Predictions of a model fitted to DFT for known or invented materials (not first-principles results)

With ML-DFT (r2SCAN), we obtain for La2Zn7Ge (lanthanum zinc germanide) (P4/m) a reflectance at 650 nm of 56.8 %.

With ML-r²SCAN+rVV10, we obtain for CsK3Al2P2Pt3 (P-3) a reflectance at 650 nm of 37.7 %.